Surrogate-model predictions

formula & case & method & result \\
\hline
hafnon, HfSiO4 & substitutional germanium on the hafnium sublattice next to phosphorus in place of one silicon atom & ML-estimated HSE06 & binding energy, neutral complex from neutral partners 2.12 eV \\
wurtzite BeO & vacancy of Be next to interstitial Ni & ML-HSE06 & equilibrium binding energy at the valence band's top 0.85 eV \\
tetragonal SnO & Ag_Sn-Y_Sn pair & ML-HSE06 & E_B (neutral) 0.77 eV \\
monoclinic HfO2 & W on Hf's site next to interstitial Mn & estimated HSE06 & binding energy with pair and constituents neutral 0.54 eV \\